Estimated by a model fitted to DFT

crystal  symmetry  system  theory  result
zinc-blende GaAs  F-43m  interstitial Cu next to interstitial O  estimated HSE06 hybrid DFT  pairing energy for Cuᵢ⁺ + Oᵢ⁰ ⇌ (Cuᵢ-Oᵢ)⁺ (positive = bound) 0.25 eV
rutile SnO2  P42/mnm  Hf on Sn's site next to P on O's site  surrogate HSE06 hybrid DFT  pairing energy for Hf_Sn⁰ + P_O³⁺ ⇌ (Hf_Sn-P_O)³⁺ (positive = bound) 0.45 eV
ordered Hf₀.₅Zr₀.₅O₂  Pc  sulfur-calcium pair (S_O–Ca_Zr), alloy with ordered site occupancy  ML-predicted HSE06 hybrid DFT  pairing energy for Ca_Zr²⁻ + S_O⁰ ⇌ (Ca_Zr-S_O)²⁻ (positive = bound) 0.21 eV
GaInO₄Zn  P2/m  zinc-tellurium pair (Zn_Ga–Te_O), alloy with ordered site occupancy  estimated HSE06 hybrid DFT  pairing energy for Te_O⁰ + Zn_Ga⁻ ⇌ (Te_O-Zn_Ga)⁻ (positive = bound) 0.27 eV
OZn  -  silicon-copper pair (Si_O–Cu_Zn)  ML-predicted HSE06 hybrid DFT  pairing energy for Cu_Zn⁺ + Si_O²⁺ ⇌ (Cu_Zn-Si_O)³⁺ (positive = bound) 1.6 eV
monoclinic Ga₂O₃  -  strontium-calcium pair (Sr_Ga–Ca_Ga)  ML-estimated HSE06 hybrid DFT  pairing energy for Ca_Ga⁰ + Sr_Ga⁰ ⇌ (Ca_Ga-Sr_Ga)⁰ (positive = bound) 0.54 eV
polar orthorhombic HfO₂  Pca2₁  yttrium-potassium pair (Y_Hf–K_Hf)  ML-HSE06 hybrid DFT  pairing energy for neutral pair from neutral constituents (positive = bound) 0.66 eV
Si2N2O  Cmc21  As on Si's site next to a vacancy of Si  estimated HSE06 hybrid DFT  pairing energy for As_Si⁺ + v_Si⁺ ⇌ (As_Si-v_Si)²⁺ (positive = bound) -0.38 eV
wurtzite AlN  P63mc  interstitial Li next to interstitial Li  estimated HSE06 hybrid DFT  pairing energy for Liᵢ⁺ + Liᵢ⁺ ⇌ (Liᵢ-Liᵢ)²⁺ (positive = bound) -0.38 eV
3C-CSi  F-43m  selenium-nitrogen pair (Se_Si–N_C)  ML-predicted HSE06 hybrid DFT  pairing energy for N_C⁺ + Se_Si⁺ + e⁻ ⇌ (N_C-Se_Si)⁺ (positive = bound) 0.75 eV
wurtzite GaN  P63mc  S on N's site next to interstitial F  surrogate HSE06 hybrid DFT  pairing energy for S_N⁺ + Fᵢ⁺ ⇌ (S_N-Fᵢ)²⁺ (positive = bound) -0.28 eV
α-CaF₂  -  tellurium-manganese pair (Te_F–Mn_Ca)  ML-HSE06 hybrid DFT  pairing energy for Mn_Ca²⁺ + Te_F³⁺ ⇌ (Mn_Ca-Te_F)⁵⁺ (positive = bound) -0.45 eV
beta-N₄Si₃  -  manganese-boron pair (Mnᵢ–B_Si)  ML-predicted HSE06 hybrid DFT  pairing energy for B_Si⁻ + Mnᵢ⁰ ⇌ (B_Si-Mnᵢ)⁻ (positive = bound) 0.55 eV
monoclinic O₂Zr  P2₁/c  lithium-lanthanum pair (Liᵢ–La_Zr)  estimated HSE06 hybrid DFT  pairing energy for neutral pair from neutral constituents (positive = bound) 4.67 eV
α-quartz O₂Si  -  hydrogen-arsenic pair (Hᵢ–As_O)  ML-HSE06 hybrid DFT  pairing energy for neutral pair from neutral constituents (positive = bound) 4.63 eV
CuAu-I ordered In₀.₅Ga₀.₅As  -  vacancy-lithium pair (v_In–Li_In), alloy with ordered site occupancy  estimated HSE06 hybrid DFT  pairing energy for Li_In⁰ + v_In⁰ ⇌ (Li_In-v_In)⁰ (positive = bound) 0.93 eV
Si  -  potassium-carbon pair (Kᵢ–Cᵢ)  ML-HSE06 hybrid DFT  pairing energy for Cᵢ⁰ + Kᵢ⁺ ⇌ (Cᵢ-Kᵢ)⁺ (positive = bound) 0.73 eV
tetragonal SrTiO3  I4/mcm  Lu on Ti's site next to Re on Ti's site  ML-predicted HSE06 hybrid DFT  pairing energy for Lu_Ti⁻ + Re_Ti²⁺ ⇌ (Lu_Ti-Re_Ti)⁺ (positive = bound) 0.06 eV
alpha-Al₂O₃  -  lithium-cadmium pair (Li_Al–Cd_Al)  ML-estimated HSE06 hybrid DFT  pairing energy for Cd_Al⁺ + Li_Al⁺ ⇌ (Cd_Al-Li_Al)²⁺ (positive = bound) 0.32 eV
BN  F-43m  tungsten-sulfur pair (W_B–S_N)  surrogate HSE06 hybrid DFT  pairing energy for S_N⁺ + W_B⁰ ⇌ (S_N-W_B)⁺ (positive = bound) 0.58 eV
rutile GeO₂  -  sulfur-gallium pair (S_O–Ga_Ge)  ML-predicted HSE06 hybrid DFT  pairing energy for neutral pair from neutral constituents (positive = bound) 1.26 eV
romarchite (OSn)  -  antimony-copper pair (Sb_Sn–Cu_Sn)  surrogate HSE06 hybrid DFT  pairing energy for E_F = E_v + E_g/2 (positive = bound) 0.35 eV
2H-MoS₂  P6₃/mmc  oxygen-carbon pair (Oᵢ–C_Mo)  estimated HSE06 hybrid DFT  pairing energy for neutral pair from neutral constituents (positive = bound) 0.71 eV
cubic BAs  F-43m  Mg on B's site next to interstitial N  estimated HSE06 hybrid DFT  pairing energy for Mg_B⁻ + Nᵢ⁰ ⇌ (Mg_B-Nᵢ)⁻ (positive = bound) 0.35 eV
bixbyite In₂O₃  Ia-3  lithium-potassium pair (Liᵢ–K_In)  ML-predicted HSE06 hybrid DFT  pairing energy for K_In²⁻ + Liᵢ⁺ ⇌ (K_In-Liᵢ)⁻ (positive = bound) 1.05 eV
Ge  -  phosphorus-nitrogen pair (P_Ge–N_Ge)  surrogate HSE06 hybrid DFT  pairing energy for p-type limit, E_F = E_v (positive = bound) 0.42 eV
zinc-blende SiGe  F-43m  Ta on Ge's site next to a vacancy of Si, an ordered alloy  surrogate HSE06 hybrid DFT  pairing energy for Ta_Ge⁺ + v_Si³⁻ ⇌ (Ta_Ge-v_Si)²⁻ (positive = bound) 1.95 eV
rutile O₂Ti  P4₂/mnm  nickel-vacancy pair (Niᵢ–v_O)  estimated HSE06 hybrid DFT  pairing energy for E_F = E_v + E_g/2 (positive = bound) 0.17 eV
A-type La₂O₃  -  manganese-fluorine pair (Mnᵢ–F_O)  ML-estimated HSE06 hybrid DFT  pairing energy for F_O⁺ + Mnᵢ²⁺ ⇌ (F_O-Mnᵢ)³⁺ (positive = bound) -0.23 eV
zincblende zinc sulfide  -  substitutional F on the S site next to substitutional K on the Zn site  ML-predicted HSE06 hybrid DFT  pairing energy for E_F = E_v + E_g/2 (positive = bound) 1.62 eV
C-type O₃Sc₂  -  magnesium-gallium pair (Mg_Sc–Ga_Sc)  ML-HSE06 hybrid DFT  pairing energy for Ga_Sc²⁻ + Mg_Sc⁻ ⇌ (Ga_Sc-Mg_Sc)³⁻ (positive = bound) -0.31 eV
2H-Se₂W  -  chlorine-gallium pair (Clᵢ–Ga_Se)  estimated HSE06 hybrid DFT  pairing energy for Ga_Se⁰ + Clᵢ⁺ ⇌ (Ga_Se-Clᵢ)⁺ (positive = bound) 0.82 eV